Formula	Method	Remark	Effective metal work function [eV]
Ti₃Sr gate electrode on amorphous HfSiO₄	ML-r2SCAN	a learned potential made the glass; this method failed a lab check	3.61
crystalline HfZrC₂ gate electrode on amorphous Al₂O₃, interfacial oxygen 7 nm⁻²	ML-r2SCAN	a learned potential made the glass; this method failed a lab check	4.13
crystalline Hf₃YN₄ gate electrode on amorphous Al₂O₃, interfacial oxygen 2 nm⁻²	ML-r2SCAN	a learned potential made the glass; this method failed a lab check	3.47
crystalline MoCaN2 on amorphous ZrO2 with 4.5 O/nm² between them	ML-r2SCAN	a learned potential made the glass; this method failed a lab check	4.27
Sb₃Be gate electrode on amorphous SiO₂	ML-r2SCAN	a learned potential made the glass; this method failed a lab check	4.00
CuRe on amorphous ZrO2	ML-r2SCAN	a learned potential made the glass; this method failed a lab check	4.09
crystalline Sr on amorphous Al2O3 with 2 O/nm² between them	ML-r2SCAN	a learned potential made the glass; this method failed a lab check	3.15
Rh₃Pd gate electrode on amorphous HfO₂	ML-r2SCAN	a learned potential made the glass; this method failed a lab check	4.74
Ta₃Ir gate electrode on amorphous Al₂O₃	ML-r2SCAN	a learned potential made the glass; this method failed a lab check	3.94
MgZn gate electrode on amorphous SiO₂	ML-r2SCAN	a learned potential made the glass; this method failed a lab check	3.47
largely disordered Zn₃Ca gate electrode on amorphous ZrO₂	ML-r2SCAN	a learned potential made the glass; this method failed a lab check	3.53
Mo3Ir on amorphous ZrO2	ML-r2SCAN	a learned potential made the glass; this method failed a lab check	4.13